Approximate values from a learned model for possibly hypothetical materials (not simulated directly)

Th<sub>2</sub>Sn<sub>2</sub>AuS<sub>3</sub>O (P1, triclinic); ML-DFT-r2SCAN; compressional wave velocity 3.66 km/s